# Properties predicted by machine learning for real and hypothetical materials (not first-principles results)

ML-r²SCAN with HSE06's shift run on amorphous Al50Si24Zr14Hf12 oxynitride with 51% N (remark: a learned potential made the glass; this method failed a lab check) finished: refractive index at 633 nm = 2.069
ML-r²SCAN with HSE06's shift run on SiMgON glass (22.5 at.% Si, 19.9 at.% Mg, 43.2 at.% O and 14.4 at.% N) (remark: a learned potential made the glass; this method failed a lab check) finished: refractive index at 633 nm = 1.704